- GeMn₂Se₄ [Pnma, orthorhombic]: ML-HSE06 estimated band gap with SOC 1.44 eV